Surrogate-model predictions

Compound; Method; Interfacial work of separation [J/m²]
orthorhombic BaPdS2(010) deposited on hexagonal Al5C3N(0001); surrogate r2SCAN+rVV10; 0.8